Machine-learning estimates, not calculations

LaSe (100) on top of ZnCl2 (010)
functional: surrogate r2SCAN+rVV10
remark: this method failed a lab check: work of separation
work of separation (WoS): 1.21 J/m^2

PrH2 (110) on top of CuAu (110)
functional: surrogate r2SCAN+rVV10
work of separation (WoS): 1.88 J/m^2

Pm-3m FeCo(110) on Pnma SnS(100)
functional: surrogate r2SCAN+rVV10
remark: this method failed a lab check: work of separation
work of separation (WoS): 1.69 J/m^2

Be (0001) coating on Ga2O3 (100) (β-gallia structure)
functional: surrogate r2SCAN+rVV10
remark: this method failed a lab check: a work of adhesion's change between two substrates
interfacial cleavage energy: 0.62 J/m^2

Cu (110) on top of MnF2 (110)
functional: surrogate r2SCAN+rVV10
remark: this method failed a lab check: work of separation
work of separation (WoS): 0.79 J/m^2

Pca21 CoAsS(010) on Fm-3m Rb2Se(110)
functional: surrogate r2SCAN+rVV10
work of separation (WoS): 0.45 J/m^2

Ba (110) coating on SiO2 (100) (rutile structure)
functional: surrogate r2SCAN+rVV10
remark: this method failed a lab check: a work of adhesion's change between two substrates
interfacial cleavage energy: 0.99 J/m^2

hexagonal GaN (11-20) on top of Sr2ZnN2 (001)
functional: surrogate r2SCAN+rVV10
work of separation (WoS): 2.07 J/m^2